# Output of a DFT surrogate (not simulated directly)

(10-1) Ba(SCN)Cl surface in P21/m, from the bulk band edges by ML-HSE06 -> ionisation energy 6.89 eV
amorphous Ta49Zr21Hf19Si11 oxide by ML-r2SCAN (remark: a learned potential made the glass) -> dielectric constant κ (static) 16.8
MgIrPtAl in F-43m by ML-r2SCAN -> bare plasma frequency ω_pl 5.54 eV
RbLiGeO3 in Pna21 by ML-r2SCAN -> predicted band gap E_g 4.37 eV